## Zr4N [Pm-3m, cubic]
ML-r²SCAN results
mean acoustic wave velocity: 3.7 km/s